Properties predicted by machine learning for possibly hypothetical materials:

[ML-r²SCAN with HSE06 band edges] CoSi on top of AlGaN2(10-10) (remark: this method failed a lab check): electron barrier = 1.64 eV
[ML-HSE] SrWON2 in P1, Si on N's site (remark: further charges may be stable): transition level above valence band (0/-1) = 1.16 eV